Mo2ZnBaO8 (space group R-3); ML-r²SCAN with spin–orbit coupling; conduction-band spin splitting Δ_c 0 meV
HfH2P2O6 (space group P-3); ML-r²SCAN with spin–orbit coupling; conduction-band spin splitting Δ_c 0 meV
TlSrPSe4 (space group P21/m); ML-r²SCAN with spin–orbit coupling; conduction-band spin splitting Δ_c 0 meV
GeOF2 (space group P21); ML-r²SCAN with spin–orbit coupling; conduction-band spin splitting Δ_c 0 meV
Ca2Ba2SbAsO (space group I4mm); ML-r²SCAN with spin–orbit coupling; conduction-band spin splitting Δ_c 0 meV
ordered Mg0.5Hg0.25Cd0.25S (space group I-42m); ML-r²SCAN with spin–orbit coupling; conduction-band spin splitting Δ_c 0 meV
RuBiS (space group P21/c); ML-r²SCAN with spin–orbit coupling; conduction-band spin splitting Δ_c 0 meV
Ga4GeO4 (space group Cmc21); ML-r²SCAN with spin–orbit coupling; conduction-band spin splitting Δ_c 0 meV